Estimated by a model fitted to DFT

Al on Hf's site next to Si on O's site in monoclinic HfO2 in P21/c was studied in estimated hybrid DFT (HSE06) (remark: shallow levels aren't counted), where its transition level ε(-/2-) measured from the VBM equals 3.81 eV.

Within ML-hybrid DFT (HSE06), a Se atom occupying a S lattice site next to a Ca atom occupying a W lattice site (Se_S–Ca_W) in 2H-S2W in P6_3/mmc, hexagonal is found to have an association energy (Ca_W^- + Se_S^0 ⇌ (Ca_W-Se_S)^-, isolated defects minus complex) of 0.12 eV.

Au migration by the interstitial mechanism in Ga2O3 in C2/m (β-phase, charge -1) was studied in ML-predicted DFT (r2SCAN), where its migration barrier equals 0.74 eV.

Within estimated hybrid DFT (HSE06), the Ni interstitial next to a Mg atom occupying a Si lattice site (Ni_i–Mg_Si) in 3C-CSi is found to have an association energy (Mg_Si^- + Ni_i^0 ⇌ (Mg_Si-Ni_i)^-, isolated defects minus complex) of 1.56 eV.

Within ML-predicted hybrid DFT (HSE06), Al on Zn's site next to interstitial Fe in wurtzite ZnO in P63mc (remark: shallow levels aren't counted) is found to have a transition level ε(2+/+) measured down from the CBM of 0.59 eV.

Within surrogate hybrid DFT (HSE06), the Te vacancy next to the Te vacancy (V_Te–V_Te) in TeZn is found to have an association energy (V_Te^0 + V_Te^2+ ⇌ (V_Te-V_Te)^2+, isolated defects minus complex) of 0.42 eV.

Within ML-predicted hybrid DFT (HSE06), the Mn interstitial next to the F interstitial (Mn_i–F_i) in Si is found to have an association energy (F_i^+ + Mn_i^+ ⇌ (F_i-Mn_i)^2+, isolated defects minus complex) of 0.39 eV.

Within ML-estimated hybrid DFT (HSE06), a Sc atom occupying a Ge lattice site next to a Br atom occupying an O lattice site (Sc_Ge–Br_O) in quartz-type GeO2 is found to have an association energy (Br_O^+ + Sc_Ge^- ⇌ (Br_O-Sc_Ge)^0, isolated defects minus complex) of 1.34 eV.